Estimated by a model fitted to DFT

Crystal & Symmetry & Case & Method & Result \\
\hline
bixbyite indium oxide & Ia-3, no. 206 & Fe_In-Ca_In associate & ML-estimated DFT-HSE06 & Eb for (Ca_In-Fe_In)′ from Ca_In′ + Fe_In× (isolated defects minus complex) 0.11 eV \\
A-lanthanum oxide & - & V_La-Cu_La associate & surrogate DFT-HSE06 & Eb for (Cu_La-V_La)′′′′ from Cu_La′ + V_La′′′ (isolated defects minus complex) 0.16 eV \\
HfZrO4 & Pc & Sc on Hf's site next to Te on O's site, an ordered alloy & ML-estimated DFT-HSE06 & Eb for (Sc_Hf-Te_O)′′′ from Sc_Hf′ + Te_O′′ (isolated defects minus complex) 0.17 eV \\
hafnium oxide & Pca21, no. 29 & Be_i-S_O associate & estimated DFT-HSE06 & Eb for (S_O-Be_i)•• from S_O× + Be_i•• (isolated defects minus complex) 0.3 eV \\